# Neural-network predictions for known or invented materials (not simulated directly)

- PRuS (space group #14), nitrogen replacing sulfur (N$_{\mathrm{S}}$): ML-r2SCAN with HSE06 band edges (remark: further charges may be stable) acceptor ionization energy (0/-1) 0.49 eV